{"compound": "Ba7LaAt24", "space_group": "R-3c", "method": "ML-r2SCAN+rVV10", "bulk modulus [GPa]": 17}
{"compound": "Al4SnSe7", "space_group": "Pmn21", "system": "(101) surface", "method": "ML-r2SCAN+rVV10", "specific surface energy [J/m²]": 0.5}
{"compound": "Sr3Al2Zn2AsP4", "space_group": "P-1", "system": "(100) surface", "method": "ML-r²SCAN", "specific surface energy [J/m²]": 0.7}
{"compound": "amorphous Hf0.6Ba0.4S1.6 on 4H-SiC", "method": "ML-r2SCAN with hybrid band edges", "remark": "a learned potential made the glass; this method failed a lab check", "electron injection barrier [eV]": 0.2}
{"compound": "interface of GaP0.5Sb0.5 with AlAs0.6875P0.3125 (substrate: GaAs(001))", "method": "ML-HSE06 with spin–orbit coupling", "remark": "this method failed a lab check", "VBM of GaP0.5Sb0.5 relative to AlAs0.6875P0.3125 [eV]": 1.1}
{"compound": "Zn4Se3S", "space_group": "P-43m", "system": "Ni on the Zn site, at the allowed chemical potentials that minimize its formation energy", "method": "ML-r2SCAN with HSE06 band edges", "remark": "further charges may be stable", "formation energy ΔE_f with the Fermi level at the center of the bandgap [eV]": 0.5}
{"compound": "Ti2Be2Al", "space_group": "P4/mbm", "system": "(110) surface", "method": "ML-r²SCAN", "specific surface energy [J/m²]": 2.5}
{"compound": "K2NaRhH6", "space_group": "Fm-3m", "method": "ML-r²SCAN", "effective hole mass [m0]": 24}
{"compound": "AgSc3As2Se2", "space_group": "P-4m2", "method": "ML-r2SCANh", "static k value": 20}
{"compound": "KSrCoCl5", "space_group": "C2/c", "method": "ML-HSE06", "estimated electronic band gap [eV]": 5.0}
{"compound": "SnPt2", "space_group": "P4/mmm", "system": "(110) surface", "method": "ML-RPBE", "RPBE-calculated hydrogen adsorption energy ΔE_H* [eV]": -0.4}
{"compound": "Li9Be2GaCl15", "space_group": "I4/mmm", "method": "ML-r²SCAN", "estimated electronic band gap [eV]": 1.5}